# Machine-learning estimates for known or invented materials (not simulated directly)

amorphous La0.8Hf0.13Ta0.07 by ML-r²SCAN (remark: a learned potential made the glass) -> density 7.25 g/cc
amorphous In0.36Zn0.29Ga0.24Al0.11O1.35 by ML-r2SCAN+rVV10 (remark: a learned potential made the glass) -> density 5.76 g/cc
amorphous Mo0.73Ge0.15Si0.12 by ML-r²SCAN (remark: a learned potential made the glass) -> density 8.97 g/cc
amorphous Si0.6Na0.2Ca0.12In0.08O1.54 by ML-r2SCAN+rVV10 (remark: a learned potential made the glass) -> density 2.81 g/cc